# Properties predicted by machine learning for possibly hypothetical materials (not simulated directly)

ML-HSE run on Si-Sc-La-O glass (cation ratio Si:Sc:La = 51:25:24) (remark: a learned potential made the glass) finished: estimated gap with tail states = 5.72 eV
ML-r2SCAN+D3 run on germanium-silicon-selenium glass (13 at.% Ge, 12 at.% Si and 75 at.% Se) (remark: a learned potential made the glass) finished: estimated gap without tail states = 1.87 eV